Estimated by a model fitted to DFT

- Fm-3m TbTe(100)/Fm-3m PrH2(110): surrogate r²SCAN+rVV10 work of separation (WoS) 1.04 J/m2